Crystal, Symmetry, System, Method, E_form [eV]
Nb3Ta, Pm-3m, "neutral niobium-site vacancy (VNb), μ_Nb at the Nb-rich limit", ML-r2SCAN, 2.9
Au4CaSn, F-43m, "neutral calcium-site vacancy (VCa), μ_Ca at the Ca-rich limit", ML-r2SCAN+rVV10, 3.0
AgInS2, I-42d, "neutral Ag vacancy, Ag-rich", ML-r2SCAN+rVV10, 1.0
zinc rhodium oxide spinel, -, "neutral oxygen-site vacancy (VO), μ_O at the O-rich limit", ML-r2SCAN, 3.4
Al2Au2CdLiMn3, P4mm, "neutral aluminum-site vacancy (VAl), μ_Al at the Al-rich limit", ML-r2SCAN, 1.5
Cu4HfSe4, P-43m, "neutral selenium-site vacancy (VSe), μ_Se at the Se-rich limit", ML-r2SCAN+rVV10, 3.7
CuNiPdO4, Imma, "neutral O vacancy, O-rich", ML-r2SCAN, 2.0
FeHf4Ir3, I4/mmm, "neutral iridium-site vacancy (VIr), μ_Ir at the Ir-rich limit", ML-r2SCAN, 1.9